Provenance: each value below was estimated by a machine-learned model emulating the named method, and none was calculated or measured. Some random noise has been added.

With surrogate r2SCAN, the segregation energy (energy change on moving the dopant from inside the semiconductor to its most stable interface site) for an extra C atom between lattice sites at the junction of Nb5Si3 (relaxed from COD 1528784) and Ge(001) (remark: an idealized interface) is -3.3 eV.
In this work, the interfacial segregation energy (energy at the preferred interface site, taking the semiconductor interior as zero) for an extra Sc atom between lattice sites at the interface of Si(110) with an overlayer of Ag (remark: an idealized interface) at the surrogate r2SCAN level is about -2.2 eV.
Next is the Pt_i defect at the Si(001) face beneath a layer of BaSi (remark: an idealized interface), where surrogate r2SCAN puts the segregation energy per atom (most stable interface position minus a position inside the semiconductor) at -3.1 eV.
For a system consisting of interstitial Ni at the interface that Si(001) forms with amorphous TaYO4 (remark: an idealized interface; a learned potential made the glass), the surrogate r2SCAN solute segregation energy (energy with the dopant at its preferred interface site less that with it in the semiconductor) is -0.1 eV.
Next is the PtSn2/Si(001) interface with Te at a site normally held by Si (remark: an idealized interface), where surrogate r2SCAN puts the interfacial segregation energy (energy at the preferred interface site, taking the semiconductor interior as zero) at -2.0 eV.
